Estimates for ideal, clean interfaces

Within ML-predicted r2SCAN+rVV10, TiAl(001) [P4/mmm] on a NbP(103) [I41md] substrate is found to have a work of separation W_sep of 4.69 J m⁻².

ScS(100) [Fm-3m] on an AlInAs2(001) [P-4m2] [zincblende (100)] substrate was studied in ML-predicted r2SCAN+rVV10 (remark: this method failed a lab check: work of separation), where its work of separation W_sep equals 0.76 J m⁻².